Predictions of a model fitted to DFT for known or invented materials.

With ML-DFT-r2SCAN, we obtain for Mg4In7Te11PSe8 (P42/nnm) a predicted VBM–CBM gap of 0.7 eV.

With ML-DFT-r2SCAN, we obtain for monoclinic Ti3Mn3Fe7B2Ir2 (No. 12) a predicted VBM–CBM gap of 0.0 eV.

Calculations on trigonal K3ErV2O8 (No. 164) with ML-DFT-r2SCAN (remark: 4f levels left out) yield a predicted VBM–CBM gap of 3.8 eV.

Calculations on tetragonal ZrCdSn2P16 (No. 139) with ML-r2SCANh yield a predicted VBM–CBM gap of 0.1 eV.

Calculations on tetragonal La2MgFe4 (No. 115) with ML-r2SCAN+rVV10 yield a predicted VBM–CBM gap of 0.0 eV.

With ML-DFT-r2SCAN, we obtain for cubic ScMg2W (No. 225) a predicted VBM–CBM gap of 0.0 eV.

With ML-r2SCAN+rVV10, we obtain for rhombohedral CrSb3S8 (No. 166) a predicted VBM–CBM gap of 0.0 eV.

Calculations on hexagonal Rh7Si3 (No. 194) with ML-DFT-r2SCAN yield a predicted VBM–CBM gap of 0.0 eV.

With ML-r2SCAN+rVV10, we obtain for hexagonal Li3Ir2H9 (No. 194) a predicted VBM–CBM gap of 2.2 eV.

With ML-DFT-r2SCAN, we obtain for triclinic K5La3Lu2Si5O20 (No. 2) a predicted VBM–CBM gap of 5.1 eV.

With ML-r2SCANh, we obtain for triclinic Sr24Mo7PoTe48 (No. 2) a predicted VBM–CBM gap of 0.8 eV.

With ML-r2SCAN+U, we obtain for Na3FeH6 (P21/c) a predicted VBM–CBM gap of 1.7 eV.